Estimated by a model fitted to DFT

compound & theory & remark & result \\
\hline
trigonal NiTe$_2$(0001) on top of cubic Na$_2$S(111) & ML-r2SCAN+rVV10 & this method failed a lab check: work of separation & work per unit area to separate the interface into two free surfaces 0.31 J m⁻² \\
cubic LuS(100) on top of δ-NbN(100) & ML-r2SCAN+rVV10 & - & work per unit area to separate the interface into two free surfaces 1.56 J m⁻² \\
Im-3m Fe(110) on Cmce LaOS(201) & ML-r2SCAN+rVV10 & this method failed a lab check: work of separation & work per unit area to separate the interface into two free surfaces 1.76 J m⁻² \\
δ-Ni$_2$Si(100) on top of tetragonal HfSiS(001) & ML-r2SCAN+rVV10 & - & work per unit area to separate the interface into two free surfaces 1.73 J m⁻² \\
fcc Al(111) on top of orthorhombic BaCl$_2$(100) & ML-r2SCAN+rVV10 & this method failed a lab check: work of separation & work per unit area to separate the interface into two free surfaces 0.37 J m⁻² \\
P63/mcm Zr5Al3C(0001) on Pm-3m MgAg(111) & ML-r2SCAN+rVV10 & - & work per unit area to separate the interface into two free surfaces 3 J m⁻² \\
hexagonal TaSi$_2$(10$\bar{1}$0) on top of orthorhombic CaZrO$_3$(001) & ML-r2SCAN+rVV10 & this method failed a lab check: work of separation & work per unit area to separate the interface into two free surfaces 1.99 J m⁻² \\
Pm-3m YbHg(111) on P42/mnm TaO2(100) & ML-r2SCAN+rVV10 & - & work per unit area to separate the interface into two free surfaces 1.5 J m⁻² \\
tetragonal ZrH$_2$(112) on top of tetragonal ZrO$_2$(001) & ML-r2SCAN+rVV10 & this method failed a lab check: work of separation & work per unit area to separate the interface into two free surfaces 1.6 J m⁻² \\
cubic TbHg(110) on top of tetragonal Zr$_3$Ge(100) & ML-r2SCAN+rVV10 & - & work per unit area to separate the interface into two free surfaces 2.72 J m⁻² \\
rhombohedral SmSI(0001) on top of tetragonal PbTiO$_3$(210) & ML-r2SCAN+rVV10 & - & work per unit area to separate the interface into two free surfaces 0.3 J m⁻² \\
TiAl(101)/PtSi(111) & ML-r2SCAN+rVV10 & this method has passed no lab check, and failed one on pairs that react & reversible work per unit area to separate the interface into two free surfaces 3.18 J m⁻² \\